Approximate values from a learned model.

SrBeAu<sub>3</sub>F<sub>7</sub> (strontium beryllium gold fluoride) [#14] | ML-DFT (r2SCAN) | hole mass parallel to the c-axis 3.0 mₑ
Nd<sub>2</sub>Fe<sub>2</sub>P<sub>12</sub>O<sub>31</sub> [#64] | ML-DFT (r2SCAN) | hole mass parallel to the c-axis 24.0 mₑ
Cd2Sn3O8 [C2/m] | ML-DFT (r2SCAN) | hole mass parallel to the c-axis 2.60 mₑ
H<sub>5</sub>CrCl<sub>8</sub> [#65] | ML-r²SCAN+U | hole mass parallel to the c-axis 4.6 mₑ